Machine-learning estimates for real and hypothetical materials (not calculations):

At the ML-r2SCAN level, tetragonal As1 Pd4 Pt1 Ti1 (P4/mmm) shows a Young's modulus of 159 GPa.